Compound & Space group & Case & Method & Remark & Result \\
\hline
Sr$_3$InRhO$_6$ & #167 & H interstitial, in the growth that favours it most & ML-r2SCAN with HSE06 band edges & further charges may be stable & defect formation energy E^f for a mid-gap Fermi level 1.4 eV \\
Zn$_2$Si$_2$SbP$_3$ & #146 & Ge substitutional on Sb & an ML model of the study of a defect (r2SCAN, against HSE06's band edges) & further charges may be stable & E$_{form}$ (mid-gap Fermi level, growth conditions favoring the defect) 0.2 eV \\
Mg$_3$SeS$_2$ & #71 & Cl substitutional on S, in the growth that favours it most & ML-r2SCAN with HSE06 band edges & further charges may be stable & defect formation energy E^f for a mid-gap Fermi level -0.5 eV \\
Ca$_2$GeO$_4$ & #70 & interstitial O, in the growth that favours it most & ML-r2SCAN with HSE06 band edges & further charges may be stable & defect formation energy E^f for a mid-gap Fermi level 2.3 eV \\
HfSnO$_4$ & #65 & Lu substitutional on Hf, in the growth that favours it most & ML-r2SCAN with HSE06 band edges & further charges may be stable & defect formation energy E^f for a mid-gap Fermi level 1.0 eV \\
Cs3Bi2Br9 & P-3m1 & In on Bi's site, in the growth that favours it most & ML-r2SCAN+rVV10 with HSE06 band edges & further charges may be stable & defect formation energy E^f for a mid-gap Fermi level 0.2 eV \\
MnZnP$_7$ & #1 & H interstitial & an ML model of the study of a defect (r2SCAN+rVV10, against HSE06's band edges) & further charges may be stable & E$_{form}$ (mid-gap Fermi level, growth conditions favoring the defect) 1.2 eV \\
Al$_7$LuO$_{12}$ & #15 & Hf substitutional on Lu, in the growth that favours it most & ML-r2SCAN with HSE06 band edges & further charges may be stable & defect formation energy E^f for a mid-gap Fermi level -0.9 eV \\
orthorhombic ZnTa$_2$O$_6$ & - & Sb substitutional on Zn, in the growth that favours it most & ML-r2SCAN with HSE06 band edges & further charges may be stable & defect formation energy E^f for a mid-gap Fermi level -1.2 eV \\
HgCd$_2$Te$_2$Se & #36 & Cl substitutional on Se, in the growth that favours it most & ML-r2SCAN+rVV10 with HSE06 band edges & further charges may be stable & defect formation energy E^f for a mid-gap Fermi level 0.4 eV \\
Ba3In3N5 & C2/c & K on Ba's site, in the growth that favours it most & ML-r2SCAN with HSE06 band edges & further charges may be stable & defect formation energy E^f for a mid-gap Fermi level 1.1 eV \\
LaMg$_3$Bi$_3$ & #148 & Al substitutional on Mg, in the growth that favours it most & ML-r2SCAN+rVV10 with HSE06 band edges & further charges may be stable & defect formation energy E^f for a mid-gap Fermi level 0.6 eV \\
K$_2$MgTe$_2$ & #36 & Mg on the K site, in the growth that favours it most & ML-r2SCAN+rVV10 with HSE06 band edges & further charges may be stable & defect formation energy E^f for a mid-gap Fermi level 0.5 eV \\
BeZnP$_2$ & #29 & Pd substitutional on Zn, in the growth that favours it most & ML-r2SCAN with HSE06 band edges & further charges may be stable & defect formation energy E^f for a mid-gap Fermi level 1.1 eV \\
CaSe$_4$O$_8$(AsO$_4$)$_2$ & #121 & H interstitial, in the growth that favours it most & ML-r2SCAN with HSE06 band edges & further charges may be stable & defect formation energy E^f for a mid-gap Fermi level 0.7 eV \\
SrMg$_2$As$_2$ & #164 & H interstitial, in the growth that favours it most & ML-r2SCAN+rVV10 with HSE06 band edges & further charges may be stable & defect formation energy E^f for a mid-gap Fermi level 1.7 eV \\